Surrogate-model predictions

With ML-estimated r²SCAN+rVV10, we obtain for I-42d MgGeAs2 (001) grown on Pm-3m BaSnO3 (100) a work of separation of 1.67 J m⁻².
With ML-estimated r²SCAN+rVV10, we obtain for Cmcm CaPtO3 (010) grown on R-3m RbLaO2 (0001) a work of separation of 1.06 J m⁻².
With ML-estimated r²SCAN+rVV10, we obtain for Pmc21 AlGaN2 (100) [wurtzite (11-20)] grown on I41/a CaMoO4 (001) a work of separation of 2.2 J m⁻².
Calculations on P6/mmm MgB2 (10-10) grown on Fm-3m TiN (100) with ML-estimated r²SCAN+rVV10 yield a work of separation of 3.8 J m⁻².
With ML-estimated r²SCAN+rVV10, we obtain for Pm-3m TiTc (100) grown on P42/mnm MgTa2O6 (100) (remark: this method failed a lab check: work of separation) a work of separation of 1.92 J m⁻².
With ML-estimated r²SCAN+rVV10, we obtain for P-31m Ta2N (0001) grown on P63/mmc Hf (10-10) a work of separation of 5.53 J m⁻².
Calculations on Pm-3m LaZn (110) grown on Fm-3m NbC (100) with ML-estimated r²SCAN+rVV10 yield a work of separation of 2.25 J m⁻².
With ML-estimated r²SCAN+rVV10, we obtain for P213 CoSi(110) on Fm-3m AcH2(110) a work of separation of 1.98 J m⁻².